compound  method  remark  interface separation energy [J m-2]
InTaO$_4$ (010) with an AgMg (110) overlayer  ML-r2SCAN+rVV10  this method failed a lab check  1.6
PdSi (111) with a Fe (110) overlayer  ML-r2SCAN+rVV10  this method failed a lab check  3.7